Surrogate-model predictions

F-43m AlP(100) on P4/nmm LaOCl(001) by estimated r2SCAN+rVV10 → work of separation 0.35 J/m²
Cu3Au(111)/Ta2C(0001) interface by estimated r2SCAN+rVV10 → work of separation 4.22 J/m²
Cu2MgSiSe4(010)/Cu2HgSiSe4(010) interface by estimated r2SCAN+rVV10 → work of separation 0.6 J/m²
TaC(100)/IrAs3(100) interface by estimated r2SCAN+rVV10 (remark: this method failed a lab check: work of separation) → work of separation 1.14 J/m²